Machine-learning estimates, not calculations

With ML-predicted r2SCAN+rVV10, we obtain for Pm-3m NiAl(110)/Immm Sr2PdO3(001) (remark: this method failed a lab check: work of separation) a work of separation W_sep of 1.4 J/m².
With ML-predicted r2SCAN+rVV10, we obtain for Pnnm CuSe2(010)/Fm-3m Pt(100) a work of separation W_sep of 2.16 J/m².